{"compound": "NaSbO3/NaTa0.5Sb0.5O3 (substrate: LaScO3(001))", "method": "an ML model of a dielectric-dependent hybrid+SOC", "remark": "this method failed a lab check", "conduction band step from NaSbO3 to NaTa0.5Sb0.5O3 [eV]": 1.91}
{"compound": "Ag8PbHg16CdAl6S32(201) surface", "space_group": "P222, #16", "method": "ML-DFT-r2SCAN", "surface energy [J m-2]": 0.32}
{"compound": "Zr (0001) contact to 1L ZrS2", "method": "ML-r2SCAN+rVV10 with HSE06 band edges", "remark": "this method failed a lab check", "barrier height Φ_Bn [eV]": 0.56}
{"compound": "Er0.7Si0.3O1.65 on Si", "method": "ML-r2SCAN with hybrid band edges", "remark": "a learned potential made the glass; this method failed a lab check; 4f levels left out", "conduction band step from Si to Er0.7Si0.3O1.65 [eV]": 1.98}